Machine-learning estimates, not calculations

We ran estimated HSE06 on the nearest-neighbour pair of one Y atom in place of a host Hf atom and N at an interstitial site in monoclinic HfO2 (remark: shallow levels aren't counted) and found that its depth of the -2/-4 level below the CBM is 1.78 eV.

When the 1NN complex of the C interstitial with one K atom in an interstitial position in 4H-SiC is calculated with ML-predicted HSE06 (remark: shallow levels aren't counted), the (+2/+1) level measured from the valence band maximum is 0.94 eV.

When As interstitial in charge state +3 in Al2O3 (corundum) is calculated with estimated HSE06, the kinetic barrier to long-range diffusion is 3.02 eV.